Approximate values from a learned model for possibly hypothetical materials

| Formula | Space group | Case | Method | Remark | Result |
|---|---|---|---|---|---|
| LiTa$_3$TiSnS$_3$ | P2/m | - | ML-r²SCAN | - | cohesive energy including spin-orbit coupling 5.48 eV per atom |
| Pt$_3$CuAg$_2$ | P$\bar{3}$m1 | - | ML-r²SCAN | - | B/G ratio 3.02 |
| Hf$_2$InC | R3m | - | ML-r²SCAN | - | V/N 17.7 Å³ per atom |
| Mg$_4$CdS$_5$ | I$\bar{4}$m2 | Cr$_{Mg}$ center, in the growth limit that most favours this defect | ML-r2SCAN with HSE06 band edges | further charges may be stable | E$_{form}$ at the VBM (q = 0) 0.96 eV |
| La$_2$Ir$_2$Si | C2/c | - | ML-r²SCAN | - | average elastic wave velocity v$_m$ 1.88 km s⁻¹ |
| Ca2RhScN | P4/mmm | - | ML-r²SCAN | - | stiffness coefficient c$_{12}$ 43 GPa |
| BaSb$_2$ | Cmc2$_1$ | V$_{Sb}$ center | ML-r2SCAN with HSE06 band edges | further charges may be stable | donor ionization energy (+/0) 0.15 eV |
| La$_2$Pt$_4$SnGe | Amm2 | - | ML-r²SCAN | - | intensity reflection coefficient at 650 nm 49.0 % |
| AgWAsO$_6$ | P$\bar{3}$1c | - | ML-r²SCAN | - | Poisson ratio 0.355 |
| Ti$_4$Ga$_3$SnCl$_5$O$_{12}$ | P2$_1$ | - | ML-r2SCAN shifted to the HSE06 gap | - | direct optical absorption onset E$_{onset}$ at 1 μm⁻¹ 4.16 eV |
| Cu4MgGa2Zn2O4(AsO4)4 | C2/m | - | ML-r2SCAN+U | - | V/N 11.7 Å³ per atom |
| GaScSeS | P3m1 | - | ML-r2SCAN+rVV10 and r2SCAN | - | maximum longitudinal piezoelectric coefficient e$_{33}$* 0.38 C m⁻² |
| BiSeBr | Pnma | - | ML-r2SCAN+rVV10 | - | estimated minimum direct band gap with spin-orbit coupling 1.40 eV |
| Hf$_6$Zr$_6$NO | P2$_1$/m | - | ML-r²SCAN | - | cohesive energy including spin-orbit coupling 6.27 eV per atom |
| Sc$_2$Ba$_2$Au | Immm | - | ML-r²SCAN | - | ρλ product along the best axis 20.6 ×10⁻¹⁶ Ω m² |
| LaUInNiSe$_6$ | P$\bar{1}$ | - | ML-HSE06 | - | estimated E$_g$ (with SOC) 1.33 eV |
| Pb(111) on MgF2(101) (rutile structure) | - | - | ML-r2SCAN+rVV10 | this method failed a lab check | W$_{ad}$ (capped at 2γ_metal) 0.283 J m⁻² |
| AlGaSb (Al content 87.5%)/GaPSb (Sb content 93.75%) interface on a (001) In$_{0.25}$Al$_{0.75}$As substrate | - | - | ML-HSE06+SOC | - | estimated E$_g$(second layer) 0.66 eV |
| La9YIn9Rh2 | Cmmm | - | ML-r²SCAN | - | T$_D$ 199 K |
| In2B4As2N2H16S7 | C2/c | - | ML-r2SCAN+rVV10 | - | density ρ 2.51 g/cm³ |
| AsHfN | P3m1 | - | ML-r²SCAN | - | E$_{coh}$ per atom 5.81 eV per atom |
| Gd$_4$SeN | Imma | - | ML-r²SCAN | - | intensity reflection coefficient at 450 nm 35.6 % |
| Zr$_3$TiGa$_4$Cu$_4$Pd$_4$ | Fmm2 | - | ML-r²SCAN | - | lowest Drude plasma frequency 1.80 eV |
| In$_8$IrO$_8$ | Fm$\bar{3}$m | - | ML-r²SCAN | - | magnetic transition temperature from mean-field theory (MFT) 40 K |